Machine-learning estimates, not calculations

1. α-Al2O3, F on the O site next to a Fe_i interstitial: ML-estimated HSE06 (remark: shallow levels aren't counted) thermodynamic +4/+3 level above the valence band 1.14 eV
2. SiC in F-43m, migration of interstitial tungsten, 3C, charge 0: ML-estimated r2SCAN rate-limiting migration barrier 2.02 eV
3. monoclinic HfO2 in P21/c, sodium in place of one hafnium atom next to a vacant hafnium site: ML-predicted HSE06 defect-pair binding energy for Na_Hf(-3) + v_Hf(-2) → Na_Hf–v_Hf(-5) 0.06 eV
4. C in Fd-3m, migration of interstitial Be, diamond-cubic, charge +2: estimated HSE06 migration barrier 1.39 eV
5. low quartz (SiO2), C on O's site next to interstitial Cr: surrogate HSE06 (remark: shallow levels aren't counted) 0/-1 level below the conduction band minimum 1.85 eV
6. wurtzite GaN, In occupying one Ga site as a nearest neighbour of interstitial Cl: ML-predicted HSE06 binding energy (positive if they attract) (between neutral defects) 0.13 eV
7. zinc-blende GaAs, nearest-neighbor pair of Mg replacing a Ga atom and substitutional Ca on the Ga sublattice: surrogate HSE06 binding energy (positive if they attract) (Ca_Ga(-1) + Mg_Ga(-1) → Ca_Ga–Mg_Ga(-2)) -0.33 eV